{"compound": "Ba4La4Zn5As2Au5", "space_group": "Cm, #8", "method": "ML-r2SCAN meta-GGA", "bulk elastic modulus [GPa]": 46.3}
{"compound": "YTh9Os2C10", "space_group": "Pm, #6", "method": "ML-r2SCAN meta-GGA", "bulk elastic modulus [GPa]": 136}
{"compound": "KRh5In4", "space_group": "C2/m, #12", "method": "ML-DFT (PBEsol)", "bulk elastic modulus [GPa]": 90}
{"compound": "Sc4In2CN", "space_group": "P-3m1, #164", "method": "ML-r2SCAN meta-GGA", "bulk elastic modulus [GPa]": 99}
{"compound": "CrTa2O7", "space_group": "I-4m2, #119", "method": "ML-r2SCAN meta-GGA", "bulk elastic modulus [GPa]": 219}
{"compound": "La4YScAg5Pt3", "space_group": "P3m1, #156", "method": "ML-r2SCAN meta-GGA", "bulk elastic modulus [GPa]": 73}
{"compound": "CdGdFeTiO6", "space_group": "P21, #4", "method": "ML-r2SCAN meta-GGA", "bulk elastic modulus [GPa]": 187}
{"compound": "Na2V(CO3)(PO4)", "space_group": "P21/c, #14", "method": "ML-r2SCAN+U", "bulk elastic modulus [GPa]": 67}